Within ML-r2SCAN shifted to the HSE06 gap, orthorhombic SrBe4O5 (space group Cmm2, orthorhombic) is found to have a real refractive index (589 nm) of 1.73.
Within ML-r2SCAN+rVV10, K3CeY2O6 (space group C2/m) is found to have a splitting between the lowest CB and the next like-spin CB of 0.15 eV.